Machine-learning estimates, not calculations

GeO2 (P3121), C migration by the vacancy mechanism, α-quartz, on O's site, paired with a vacancy of O, charge -2 by surrogate DFT-r2SCAN -> migration barrier 3.44 eV
CaF2 (calcium difluoride) (Fm-3m), interstitial vanadium diffusion, fluorite-type, 2+ charge state by ML-DFT-HSE06 -> migration barrier 2.31 eV
TiO2 (titanium(IV) oxide) (P42/mnm), migration of the Zn(Ti)–v(Ti) pair, rutile, 6- charge state by ML-predicted DFT-HSE06 -> migration barrier 1.55 eV
BeO (beryllium monoxide) (P63mc), interstitial molybdenum diffusion, wurtzite, 2+ charge state by estimated DFT-r2SCAN -> migration barrier 1.72 eV
Ag (metallic silver) (Fm-3m), migration of the Sn(Ag)–v(Ag) pair, fcc by surrogate DFT-r2SCAN -> migration barrier 0.61 eV
Al2O3 (C2/m), Mo migration by the interstitial mechanism, θ-phase, charge +3 by ML-predicted DFT-HSE06 -> migration barrier 1.62 eV
GaP (gallium monophosphide) (F-43m), interstitial germanium diffusion, zinc-blende, 1+ charge state by ML-predicted DFT-r2SCAN -> migration barrier 0.87 eV
Si2N2O (disilicon dinitride oxide) (Cmc21), interstitial selenium diffusion, orthorhombic, 2- charge state by estimated DFT-r2SCAN -> migration barrier 0.89 eV
BN (F-43m), Ge migration by the interstitial mechanism, zinc-blende, charge 0 by ML-DFT-r2SCAN -> migration barrier 1.63 eV
SiC (carborundum) (P63mc), interstitial chlorine diffusion, 4H, 3+ charge state by ML-DFT-r2SCAN -> migration barrier 2.11 eV
ZnO (zinc monoxide) (P63mc), migration of the Fe(Zn)–v(Zn) pair, wurtzite, neutral charge state by ML-predicted DFT-HSE06 -> migration barrier 1.42 eV
Sc2O3 (Ia-3), Hf migration by the interstitial mechanism, bixbyite, charge +4 by ML-estimated DFT-HSE06 -> migration barrier 2.37 eV